Predictions of a model fitted to DFT for known or invented materials (not simulated directly).

| Formula | Theory | Remark | Threshold voltage shift ΔVth [V] |
|---|---|---|---|
| (In,Gd)Ox-inserted amorphous SiO₂/HfO₂ (inserted cations: 75% In, 25% Gd) | ML-r2SCAN | a learned potential made the glass; this method failed a lab check; the HfO2 is largely crystalline | -0.222 |
| (Yb,Sn)Ox-inserted amorphous SiO₂/HfO₂ (inserted cations: 75% Yb, 25% Sn) | ML-r2SCAN | a learned potential made the glass; this method failed a lab check; the HfO2 is largely crystalline | -0.196 |
| (Tc,Mo)Ox-inserted amorphous SiO₂/HfO₂ (inserted cations: 50% Tc, 50% Mo) | ML-r2SCAN | a learned potential made the glass; this method failed a lab check; the HfO2 is largely crystalline | -0.224 |
| (Ge,Zr)Ox-inserted amorphous SiO₂/HfO₂ (inserted cations: 75% Ge, 25% Zr) | ML-r2SCAN | a learned potential made the glass; this method failed a lab check; the HfO2 is largely crystalline | -0.076 |
| (Ba,Ca)Ox-inserted amorphous SiO₂/HfO₂ (inserted cations: 50% Ba, 50% Ca) | ML-r2SCAN | a learned potential made the glass; this method failed a lab check; the HfO2 is largely crystalline | -1.181 |
| (Th,Mo)Ox-inserted amorphous SiO₂/HfO₂ (inserted cations: 75% Th, 25% Mo) | ML-r2SCAN | a learned potential made the glass; this method failed a lab check; the HfO2 is largely crystalline | -0.314 |
| (Nb,Th)Ox-inserted amorphous SiO₂/HfO₂ (inserted cations: 75% Nb, 25% Th) | ML-r2SCAN | a learned potential made the glass; this method failed a lab check; the HfO2 is largely crystalline | -0.201 |
| amorphous SiO2/HfO2 with an oxide layer of 75% Pa and 25% Mg | ML-r2SCAN | a learned potential made the glass; this method failed a lab check; the HfO2 is largely crystalline | -0.195 |